Within ML-DFT (r2SCAN), a (1 0 2)-oriented surface of Mg4MnPt5 [No. 123] is found to have an adsorption energy of C by r2SCAN of 2.9 eV.
Ti2Te3 [R-3c] was studied in ML-DFT (r2SCAN), where its predicted band gap equals 0.0 eV.